Properties predicted by machine learning for known or invented materials (not first-principles results)

Calculations on tetragonal NaPt2(001) surface (space group I4/mmm) with ML-BEEF-vdW, on RPBE's structures yield a Cl adsorption energy (BEEF-vdW) of -1.3 eV.

Calculations on dilute-limit Sn incorporation in face-centered tetragonal indium with ML-r²SCAN yield a dissolution energy from the elemental solute of 0.4 eV.

With ML-r2SCAN, quasi-harmonic to first order, we obtain for orthorhombic MnAu6Zn (space group Pcca) an average linear CTE at 300 K (r2SCAN) of 18 10⁻⁶/K.

Calculations on tetragonal AgCd2AlSe4 (space group I-42m) with ML-r2SCAN+rVV10 (remark: without LO-TO splitting) yield a top zone-centre optical mode of 355 cm^-1.